Properties predicted by machine learning for known or invented materials (not simulated directly)

When Mg8Cd7PbTi16P32 (P-4) is calculated with ML-HSEsol, the estimated band gap is 0.48 eV.